BaCaMg2Rh (space group P4/mmm) by ML-r2SCAN → incompressibility 36.6 GPa